ML estimates for possibly hypothetical materials.

formula & symmetry & system & functional & remark & result \\
\hline
Cr(110) on a MgO(001) (rock salt type) substrate & - & - & ML-r2SCAN+rVV10 with HSE06 band edges & - & electron injection barrier 2.9 eV \\
AlNdO2(O2) & Cm & - & ML-r²SCAN & - & electronic contribution to the dielectric constant from r2SCAN 3.7 \\
orthorhombic KSnI3 & Cmcm & - & ML-HSE & - & predicted band gap 2.1 eV \\
tetragonal Ti5MoGa2 & P-4m2 & - & ML-r²SCAN & - & predicted band gap 0.0 eV \\
monoclinic BaCdFeF7 & P2/c & (001) face, from the bulk band edges & ML-r2SCAN+U & - & E_vac − E_VBM 7.8 eV \\
rhombohedral BaAs3Au2O10 & R-3m & substitutional La impurity at the Ba site & ML-HSE & further charges may be stable & (+/0) defect level above the top of the valence band 1.1 eV \\
tetragonal La6Sn3N2 & I4/mmm & (103) face & ML-r²SCAN & - & WF 2.4 eV \\
orthorhombic YNi4Pt & Cmmm & - & ML-r²SCAN & - & G 81 GPa \\